Machine-learning estimates, not calculations

crystal; symmetry; case; functional; remark; result
4H-SiC; -; pair made of chlorine incorporated on the carbon sublattice and chlorine incorporated on the carbon sublattice; ML-predicted HSE06; -; binding energy of the complex (> 0 is attractive) for (Cl_C-Cl_C)^{1+} from Cl_C^{0} + Cl_C^{1+} 1.04 eV
zinc-blende SiGe; F-43m; pair made of oxygen incorporated on the silicon sublattice and arsenic incorporated on the silicon sublattice, alloy with ordered site occupancy; ML-HSE06; -; binding energy of the complex (> 0 is attractive) for (As_Si-O_Si)^{1-} from As_Si^{1+} + O_Si^{2-} 0.91 eV
CuAu-I ordered InGaAs2; -; pair made of silicon incorporated on the indium sublattice and niobium incorporated on the indium sublattice, alloy with ordered site occupancy; estimated HSE06; -; binding energy of the complex (> 0 is attractive) for (Nb_In-Si_In)^{3+} from Nb_In^{2+} + Si_In^{1+} -0.51 eV
CdTe; -; diffusion of interstitial nitrogen, q=-3; ML-r²SCAN; -; migration barrier 1.37 eV
beta-Si3N4; P63/m; pair made of carbon at an interstitial site and arsenic incorporated on the nitrogen sublattice; ML-HSE06; -; binding energy of the complex (> 0 is attractive) for (As_N-C_i)^{1-} from As_N^{0} + C_i^{1-} 0.94 eV
cubic BAs; F-43m; pair made of carbon at an interstitial site and titanium incorporated on the boron sublattice; ML-HSE06; -; binding energy of the complex (> 0 is attractive) for Fermi energy at mid-gap 0.58 eV
monoclinic ZrO2; P21/c; pair made of yttrium incorporated on the zirconium sublattice and molybdenum incorporated on the zirconium sublattice; ML-HSE06; -; binding energy of the complex (> 0 is attractive) for (Mo_Zr-Y_Zr)^{0} from Mo_Zr^{1+} + Y_Zr^{1-} 0.32 eV
wurtzite GaN; P63mc; Cl on N's site next to Te on N's site; surrogate HSE06; -; binding energy of the complex (> 0 is attractive) for (Cl_N-Te_N)^{3+} from Cl_N^{2+} + Te_N^{1+} -0.69 eV
rutile TiO2; P42/mnm; C on Ti's site next to interstitial Cr; ML-HSE06; shallow levels aren't counted; E_CBM - E(5+/4+) 3.09 eV
wurtzite BeO; P63mc; pair made of nickel at an interstitial site and rhenium incorporated on the beryllium sublattice; ML-HSE06; shallow levels aren't counted; acceptor ionization energy (0/1-) 7.09 eV
ZnSe; -; diffusion of interstitial iron, q=0; ML-estimated r²SCAN; -; migration barrier 0.53 eV
alpha-Al2O3; R-3c; O on Al's site next to Se on O's site; ML-HSE06; shallow levels aren't counted; E(1+/0) - E_VBM 3.12 eV
diamond-cubic Ge; Fd-3m; interstitial Cu next to interstitial Li; ML-HSE06; -; binding energy of the complex (> 0 is attractive) for (Cu_i-Li_i)^{2+} from Cu_i^{1+} + Li_i^{1+} -0.13 eV
m-HfO2; -; pair made of nickel at an interstitial site and barium incorporated on the hafnium sublattice; ML-predicted HSE06; -; binding energy of the complex (> 0 is attractive) for neutral defects 3.92 eV
alpha-SnO; P4/nmm; pair made of gallium incorporated on the oxygen sublattice and carbon incorporated on the oxygen sublattice; estimated HSE06; shallow levels aren't counted; E(3+/1+) - E_VBM 0.29 eV
β-Ga2O3; C2/m; W on Ga's site next to interstitial Li; estimated HSE06; -; binding energy of the complex (> 0 is attractive) for (W_Ga-Li_i)^{4+} from W_Ga^{3+} + Li_i^{1+} -1.01 eV